Estimates for ideal, clean interfaces

1. cubic ScAl₃(110)/rhombohedral Sb₂Te₃(0001) junction: ML-estimated r2SCAN+rVV10 (remark: this method failed a lab check: work of separation) work of separation 1.09 J/m²
2. perovskite SrBiO₃(011)/rhombohedral RbDyO₂(0001) junction: ML-estimated r2SCAN+rVV10 work of separation 0.86 J/m²
3. rhombohedral Ni₃Se₂(101̄1)/rock-salt NdTe(100) junction: ML-estimated r2SCAN+rVV10 work of separation 1.29 J/m²
4. FeB-type ZrGe(010)/CsCl-type TbZn(100) junction: ML-estimated r2SCAN+rVV10 work of separation 2.8 J/m²
5. tetragonal TaMoN(001)/tetragonal Dy₂O₂Te(101) junction: ML-estimated r2SCAN+rVV10 (remark: this method failed a lab check: work of separation) work of separation 1.14 J/m²
6. Pb(111) on a N-ended MoN(112̄0) substrate: ML-estimated r2SCAN+rVV10 (remark: this method has passed no lab check, and failed one on pairs that react) work of separation 0.76 J/m²
7. Tl(0001) on a SnO₂(100) substrate: ML-estimated r2SCAN+rVV10 (remark: this method failed a lab check: a work of adhesion's change between two substrates) work of separation 0.81 J/m²
8. triclinic In₄Sn₃O₁₂(011̄)/hexagonal Sc₂O₂S(0001) junction: ML-estimated r2SCAN+rVV10 work of separation 1.97 J/m²